Crystal, Symmetry, Theory, Interband contribution to ε_2 at 5 eV
Rh3HfMn2Ge3, "Amm2, #38", ML-r2SCAN, 8.8